These calculated values have been blurred a little, so none is exact

approximate HSE06 gives interstitial N next to interstitial O in 4H-SiC (remark: N_i–O_i can rearrange into a lower defect; N_i can rearrange into a lower defect) a binding energy (positive if they attract) (between neutral defects) of 1.4 eV. approximate HSE06 gives one Si atom in place of a host N atom with interstitial H as its nearest neighbour in beta-Si3N4 (P63/m) a binding energy of the -2 complex of -0.47 eV. approximate HSE06 predicts that migration of interstitial sulfur in SiO2 (P3221) (α-quartz, charge 0) has a kinetic barrier to long-range diffusion (along [0 0 1]) of 0.94 eV. approximate HSE06 gives a Ge atom occupying a Si site paired with N replacing a Si atom in silicon a binding energy evaluated at mid-gap of -0.16 eV. approximate HSE06 gives F at a site normally held by O and substitutional Ba on the Hf site on neighbouring sites in monoclinic HfO2 (remark: the host may rearrange around Ba_Hf–F_O(+1); the host may rearrange around Ba_Hf(0)) a binding energy (positive if they attract) (Ba_Hf(0) + F_O(+1) → Ba_Hf–F_O(+1)) of 0.37 eV. approximate HSE06 predicts that Ga replacing an As atom paired with an In_Ga substitution in zinc-blende GaAs has an energy lowering upon pairing, Ga_As(-1) + In_Ga(0) → Ga_As–In_Ga(-1) of 0.05 eV. approximate HSE06 predicts that Mg at a Hf site next to an Y atom occupying a Zr site in Hf0.5Zr0.5O2 in hafnia's polar orthorhombic form, with Hf and Zr in alternate (001) planes (remark: the host may rearrange around Mg_Hf–Y_Zr(+1); the host may rearrange around Mg_Hf–Y_Zr(0)) has a CBM-referenced depth of ε(+1/0) of 5.25 eV. approximate HSE06 gives a nearest-neighbor pair of an oxygen vacancy and a Hf_Al substitution in α-Al2O3 a transition level above valence band (0/-1) of 6.41 eV. approximate HSE06 gives Cl on S's site next to Re on Mo's site in 2H-MoS2 (P63/mmc) a +2/+1 charge-state transition energy above the VBM of 0.01 eV. approximate HSE06 gives an interstitial O atom and Ti at a site normally held by Zr on neighbouring sites in monoclinic ZrO2 a binding energy (attraction positive) for Ti_Zr(0) + O_i(-2) → Ti_Zr–O_i(-2) of 0.12 eV. approximate HSE06 gives the F_O-N_O complex in rutile GeO2 (P42/mnm) a transition level above valence band (+1/0) of 2.18 eV. approximate r2SCAN gives Li on interstitial sites in the +1 charge state in wurtzite AlN a kinetic barrier to long-range diffusion (along [0 0 1]) of 1.29 eV. approximate HSE06 predicts that Li occupying one Ga site next to a single As atom replacing N in wurtzite GaN (remark: As_N–Li_Ga(+4) can rearrange into a lower defect; As_N–Li_Ga(+4) may not be converged; As_N–Li_Ga can rearrange into a lower defect; a lower state of As_N–Li_Ga(+4) may be missing) has an energy released by the reaction As_N(+1) + Li_Ga(+1) + 2 h⁺ → As_N–Li_Ga(+4) of 4.62 eV. approximate r2SCAN predicts that Cu migration by the interstitial mechanism in BN (P63/mmc) (hexagonal, charge +1) (remark: The lowest form's or the saddle's largest moves, in the smaller cell and then in HSE06, add up to over 0.8 Å, so HSE06's value is less sure) has a migration barrier (within the (0 0 1) plane) of 0.24 eV. approximate HSE06 predicts that the C_S-C_S complex in 2H-WS2 has an energy released by the reaction C_S(0) + C_S(0) → C_S–C_S(0) of 0.78 eV. approximate HSE06 gives the nearest-neighbour pair of the Cl-on-Se substitution and H at an interstitial site in 2H-WSe2 a binding energy of the pair in charge state -1 of 1.63 eV. approximate HSE06 predicts that N substituting for P next to a V_Ga vacancy in zinc-blende GaP (remark: N_P–v_Ga can rearrange into a lower defect; v_Ga can rearrange into a lower defect) has a binding energy for N_P(0) + v_Ga(0) → N_P–v_Ga(0) of 0.44 eV. approximate r2SCAN predicts that Co atom at an interstitial site in charge state 0 in LaAlO3 (R-3c) (rhombohedral, unpaired electrons: 1) has a migration energy (in all three dimensions) of 1.25 eV. approximate HSE06 gives W on the In sublattice immediately neighbouring Zr at a site normally held by In in bixbyite In2O3 a thermodynamic charge transition level (+4/+3) from the valence band of 2 eV. approximate HSE06 gives a zirconium atom occupying a scandium site paired with a vacancy on the oxygen site in bixbyite Sc2O3 an energy released by the reaction Zr_Sc(+1) + v_O(+1) → Zr_Sc–v_O(+2) of -0.79 eV. approximate HSE06 gives the 1NN complex of Cl at a site normally held by O with the Mg_Zn substitutional defect in wurtzite ZnO a binding energy evaluated at the conduction band's bottom of 0.14 eV. approximate HSE06 predicts that the Na_Ca-F_i pair in fluorite CaF2 has a stabilization energy of the pair in Na_Ca(-1) + F_i(0) → Na_Ca–F_i(-1) of -0.23 eV. approximate r2SCAN gives Sb atom at an interstitial site with charge +5 in SrTiO3 (tetragonal) a migration energy (in all three dimensions) of 3.58 eV. approximate HSE06 predicts that zirconium in place of one lanthanum atom next to a missing oxygen atom in hexagonal La2O3 (P-3m1) has a complex binding energy for total charge -3 of 0.33 eV. approximate HSE06 predicts that a complex of a single Al atom replacing Si and Ti occupying one Hf site at nearest-neighbour separation in hafnon (HfSiO4) has a transition level for +1/0 relative to the VBM of 0.23 eV. approximate r2SCAN gives H(i) [-1] in zinc-blende CdTe a hopping barrier for long-range diffusion (in all three dimensions) of 0.64 eV. approximate HSE06 gives a single Li atom replacing Zn in the first coordination shell of Ga at a site normally held by Zn in InGaZnO4 (P2/m) (an ordered alloy) an energy of the +1/0 transition above the valence band top of 0.51 eV. approximate HSE06 predicts that substitutional B on the Mg sublattice in B1 MgO has a (0/-1) level measured from the valence band maximum of 6.56 eV. approximate HSE06 predicts that Ga-site B with an adjacent Ga vacancy in the -3 charge state in zinc-blende GaSb has a migration energy (in all three dimensions) of 2.49 eV. approximate HSE06 gives an O atom at an interstitial site beside interstitial H in β-Ga2O3 (remark: the host may rearrange around H_i–O_i(0)) a binding energy (positive if they attract) (between neutral defects) of 1.83 eV.